Surrogate-model predictions

zinc-blende GaAs (F-43m, cubic), P–N defect pair (P_Ga–N_i) | ML-estimated hybrid DFT (HSE06) | E_bind ((P_Ga-N_i)• from P_Ga•• + N_i′, energy cost of separating the pair): 1.52 eV
zinc-blende CdTe, N–Zr defect pair (N_Te–Zr_Cd) | surrogate hybrid DFT (HSE06) | E_bind (neutral defects, energy cost of separating the pair): 2.18 eV
bixbyite In2O3, Zn–Cl defect pair (Zn_In–Cl_i) | ML-predicted hybrid DFT (HSE06) | E_bind (n-type limit, E_F = E_c, energy cost of separating the pair): 0.93 eV
monoclinic ZrO2, In–Na defect pair (In_Zr–Na_i) | ML-hybrid DFT (HSE06) | E_bind (Fermi level at the host's own trapped hole's level, energy cost of separating the pair): 0.03 eV
m-HfO2, Lu–Mn defect pair (Lu_Hf–Mn_i) | surrogate hybrid DFT (HSE06) | E_bind ((Lu_Hf-Mn_i)′ from Lu_Hf′ + Mn_i×, energy cost of separating the pair): 0.16 eV
α-Ge, Te–Ge defect pair (Te_Ge–Ge_i) | ML-predicted hybrid DFT (HSE06) | E_bind ((Te_Ge-Ge_i)•• from Te_Ge•• + Ge_i×, energy cost of separating the pair): 0.19 eV
α-SnO (P4/nmm), Cd on Sn's site next to N on O's site | ML-estimated hybrid DFT (HSE06) | E_bind (neutral defects, energy cost of separating the pair): 0.34 eV
cubic diamond (C), Si–Te defect pair (Si_C–Te_C) | ML-hybrid DFT (HSE06) | E_bind (neutral defects, energy cost of separating the pair): -0.88 eV
ordered Hf0.5Zr0.5O2 (Pc, monoclinic), Cu–F defect pair (Cu_i–F_i), an ordered alloy | ML-hybrid DFT (HSE06) | E_bind ((Cu_i-F_i)× from Cu_i• + F_i′, energy cost of separating the pair): 0.48 eV
wurtzite GaN (P63mc), Hf on Ga's site next to S on N's site | surrogate hybrid DFT (HSE06) | E_bind (neutral defects, energy cost of separating the pair): -0.75 eV
2H-AlN, Ga–Te defect pair (Ga_Al–Te_N) | ML-hybrid DFT (HSE06) | E_bind ((Ga_Al-Te_N)•• from Ga_Al× + Te_N••, energy cost of separating the pair): 0.23 eV
CuAu-type In0.5Ga0.5As, Cl–W defect pair (Cl_As–W_In), an ordered alloy | ML-estimated hybrid DFT (HSE06) | E_bind ((Cl_As-W_In)• from Cl_As× + W_In•, energy cost of separating the pair): 0.68 eV